| formula | space group | theory | shear modulus [GPa] |
|---|---|---|---|
| In2Ni3As4Rh3 | No. 147 | ML-DFT (r2SCAN) | 51 |
| Sc2ZrZn9 | No. 166 | ML-DFT (r2SCAN) | 57 |
| RhGeZn2 | No. 123 | ML-DFT (r2SCAN) | 34.3 |
| AlSi3C3N | No. 160 | ML-r²SCAN+rVV10 | 180 |